Estimates, from a fitted model

Columns: ML-estimated lattice parameter a [angstroms]; ML-estimated thermal conductivity [W/(cm K)]; ML-estimated formation enthalpy [eV per atom]; ML-estimated Debye temperature [K]
W0.36Re0.64 [Im-3m] = 4.102 0.284 0.02 370
GaTa4O8 [F-43m] = 9.06 0.0265 -2.60 390
VC0.2N0.8 [Fm-3m, No. 225] = 4.385 0.230 -1.02 740
CrPdH3 [Pm-3m] = 3.598 0.149 -0.05 410
intermetallic Ti1.08Nb0.9Cr3.8592Mn0.1608 [Fd-3m, No. 227] = 7.49 0.264 -0.06 480
YbGa2BrO4 [P4/mmm, No. 123] = 4.637 0.0411 -2.54 350
intermetallic Ca3.42Ce0.58Bi3 [I-43d, No. 220] = 10.20 0.0099 -1.00 190
intermetallic Cd1.5Ag2.5 [Fm-3m, No. 225] = 6.42 1.27 -0.07 200
NdGaCoO4 (neodymium gallium cobalt oxide) [R-3m, No. 166] = 4.006 0.0335 -2.52 450
AlV5Ge2 (aluminum vanadium germanide) [I4/mcm, No. 140] = 9.19 0.052 -0.41 490
ZrCo0.9Ir0.1P (zirconium cobalt iridium phosphide) [F-43m, No. 216] = 6.61 0.070 -1.16 480
YOs4Si12 (yttrium osmium silicide) [Im-3, No. 204] = 7.71 0.071 -0.42 500
Sr3CeRu2O9 (strontium cerium ruthenium oxide) [P63/mmc, No. 194] = 5.808 0.0191 -2.55 380
LaSbPd3 [P63/mmc, No. 194] = 5.599 0.107 -0.91 200
Rb2IrH6O12 [P-3] = 8.75 0.0133 -0.75 210
intermetallic Zr0.8Ti0.2Zn2 [Fd-3m, No. 227] = 7.94 0.183 -0.38 340